## GaSe(0001) (P63/mmc)/trigonal La2O3(0001) junction
ML-r2SCAN+rVV10 with HSE06 band edges results
valence offset (film less substrate): 0.77 eV

## Ca2GeO4(100)/BP(110) junction
ML-r2SCAN+rVV10 with HSE06 band edges results
valence offset (film less substrate): -1.32 eV

## Pca21 HfO2(100) on Cmcm BaZnOS(010)
ML-r2SCAN+rVV10 with HSE06 band edges results
valence offset (film less substrate): -1.93 eV

## SrCO3(001)/BaWO4(001) junction
ML-r2SCAN+rVV10 with HSE06 band edges results
valence offset (film less substrate): 0.91 eV